Estimated by a model fitted to DFT

{"formula": "GeO2", "sg": "P3121", "case": "Ag_i^+2, α-quartz", "xc": "estimated r2SCAN", "migration barrier [eV]": 0.22}
{"formula": "wurtzite ZnO", "sg": "P63mc", "case": "F_O-Ti_Zn pair", "xc": "estimated HSE06", "binding energy of the +3 complex [eV]": -1.22}
{"formula": "cubic Y2O3", "sg": "Ia-3", "case": "first-neighbour pair formed by substitutional Sn on the Y site and one Ta atom in place of a host Y atom", "xc": "surrogate HSE06", "binding energy (positive if they attract) (Sn_Y(-1) + Ta_Y(+2) → Sn_Y–Ta_Y(+1)) [eV]": 0.92}
{"formula": "zinc-blende ZnS", "case": "Pd(i) [+1]", "xc": "surrogate HSE06", "rate-limiting migration barrier [eV]": 0.34}
{"formula": "wurtzite GaN", "case": "P on Ga's site next to a vacancy of N", "xc": "ML-predicted HSE06", "remark": "shallow levels aren't counted", "energy of the +2/+1 transition below the conduction band bottom [eV]": 1.53}
{"formula": "4H-SiC", "sg": "P63mc", "case": "Be on Si's site next to interstitial N", "xc": "surrogate HSE06", "complex binding energy, Be_Si(0) + N_i(+1) → Be_Si–N_i(+1) [eV]": 3.28}
{"formula": "hexagonal BN", "case": "La at a B site paired with substitutional O on the N sublattice", "xc": "ML-estimated HSE06", "binding energy (positive if they attract) (between neutral defects) [eV]": 3.26}
{"formula": "zinc-blende InP", "case": "S_int in the +1 charge state", "xc": "surrogate r2SCAN", "migration barrier [eV]": 1.13}
{"formula": "wurtzite BeO", "case": "Na occupying one Be site adjacent to the Li-on-Be substitution", "xc": "ML-predicted HSE06", "remark": "shallow levels aren't counted", "thermodynamic charge transition level (-1/-2) from the valence band [eV]": 2.18}
{"formula": "sapphire (Al2O3)", "case": "single Na atom replacing Al and Zn substituting for Al on neighbouring sites", "xc": "surrogate HSE06", "charge-conserving binding energy for Na_Al(-2) + Zn_Al(-1) → Na_Al–Zn_Al(-3) [eV]": -0.92}
{"formula": "β-Ga2O3", "case": "Ta_Ga substitution next to a Ga_i interstitial", "xc": "ML-estimated HSE06", "binding energy (positive if they attract) (between neutral defects) [eV]": 0.69}
{"formula": "α-quartz SiO2", "case": "Hf_Si-Si_i complex", "xc": "ML-estimated HSE06", "binding energy for E_F pinned at mid-gap [eV]": 0.46}
{"formula": "polar orthorhombic HfO2", "case": "Ni(i) [+1]", "xc": "ML-predicted HSE06", "diffusion barrier [eV]": 1.73}
{"formula": "diamond cubic Si", "sg": "Fd-3m", "case": "complex of interstitial Cu and interstitial Mn", "xc": "surrogate HSE06", "defect-pair binding energy for Cu_i(+1) + Mn_i(0) → Cu_i–Mn_i(+1) [eV]": 0.54}
{"formula": "ZrSiO4", "sg": "I41/amd", "case": "Mn on Si's site next to Mo on Si's site", "xc": "ML-predicted HSE06", "defect-pair binding energy for Mn_Si(-2) + Mo_Si(0) → Mn_Si–Mo_Si(-2) [eV]": 0.35}
{"formula": "diamond-cubic Ge", "case": "complex of an Al_Ge substitution and substitutional In on the Ge sublattice", "xc": "ML-predicted HSE06", "remark": "shallow levels aren't counted", "transition level below conduction band (-1/-2) [eV]": 0.38}